Learned estimates of DFT results for real and hypothetical materials (not first-principles results)

BaAuLuSe3 (space group P21/m) by ML-r2SCAN+rVV10 -> universal anisotropy index 1.0
Zr₆NiAs₂ (space group P6̄2m, No. 189) by ML-DFT-r2SCAN -> universal anisotropy index 0.10
YPtAuGa (space group F4̄3m, No. 216) by ML-DFT-r2SCAN -> universal anisotropy index 2.0
Sr₂CaZnO (space group P4/mmm, No. 123) by ML-r2SCAN+rVV10 -> universal anisotropy index 0.3
ScRaIr₄ (space group Cmcm, No. 63) by ML-DFT-r2SCAN -> universal anisotropy index 1.5
Ag₂CaSnS₄ (space group Pc, No. 7) by ML-r2SCAN+rVV10 -> universal anisotropy index 0.6
Mg₂TeSe (space group R3m, No. 160) by ML-DFT-r2SCAN -> universal anisotropy index 0.8
Ba3PdRh3 (space group Imm2) by ML-DFT-r2SCAN -> universal anisotropy index 1.0
Ru₅ZnMn₆ (space group Immm, No. 71) by ML-DFT-r2SCAN -> universal anisotropy index 0.7
VCo₂Zn (space group P4/mmm, No. 123) by ML-DFT-r2SCAN -> universal anisotropy index 0.7
V2RuAu3 (space group Pmm2) by ML-DFT-r2SCAN -> universal anisotropy index 1.4
BaSeF (space group Cmce, No. 64) by ML-DFT-r2SCAN -> universal anisotropy index 0.4
Sc₃AgS₂ (space group P3̄m1, No. 164) by ML-DFT-r2SCAN -> universal anisotropy index 1.6
La₂Ga₄P₃ (space group I4̄m2, No. 119) by ML-DFT-r2SCAN -> universal anisotropy index 0.4
Mo₂WGe₂ (space group P4/mbm, No. 127) by ML-DFT-r2SCAN -> universal anisotropy index 0.4
Ba₂YCr₃O₈ (space group P4/mmm, No. 123) by ML-r2SCAN+U -> universal anisotropy index 0.5
MnInAlF₆ (space group P312, No. 149) by ML-r2SCAN+U -> universal anisotropy index 1.9
Li6Mn2ON (space group Fm-3m) by ML-DFT-r2SCAN -> universal anisotropy index 0.5
Ti₃₈CuNiSn₃Sb (space group P3m1, No. 156) by ML-DFT-r2SCAN -> universal anisotropy index 0.22
Ti₃Ni₃PdAs₄ (space group Pm, No. 6) by ML-DFT-r2SCAN -> universal anisotropy index 0.12
BaMg₄Cu₇Sn₃ (space group P2₁/m, No. 11) by ML-DFT-r2SCAN -> universal anisotropy index 0.8
ThAl₃ (space group P6₃/mmc, No. 194) by ML-DFT-r2SCAN -> universal anisotropy index 0.4
Sr₃Mg₁₂Fe₆Rh₇ (space group Pm, No. 6) by ML-DFT-r2SCAN -> universal anisotropy index 0.4
LaPtSnO (space group P4/nmm, No. 129) by ML-DFT-r2SCAN -> universal anisotropy index 1.5
Sr₃Po₃O₈ (space group P1̄, No. 2) by ML-r2SCAN+U -> universal anisotropy index 1.2
Hf₄Zr₇UZn₁₂ (space group C2, No. 5) by ML-DFT-r2SCAN -> universal anisotropy index 1.3
Ca₂ScZn₃ (space group P4/mmm, No. 123) by ML-DFT-r2SCAN -> universal anisotropy index 1.0
NbFeCu₂Si₄ (space group P4mm, No. 99) by ML-DFT-r2SCAN -> universal anisotropy index 0.4
Rb₄Eu₂Ta₁₂Br₉Cl₂₇ (space group R3̄, No. 148) by ML-r2SCAN+rVV10 -> universal anisotropy index 0.6
Ti2Zn (space group Pnma) by ML-DFT-r2SCAN -> universal anisotropy index 1.2
MgPt2Pb2O7 (space group C2/m) by ML-DFT-r2SCAN -> universal anisotropy index 1.9
In₃SnPd₂Pt (space group P2₁/c, No. 14) by ML-DFT-r2SCAN -> universal anisotropy index 0.6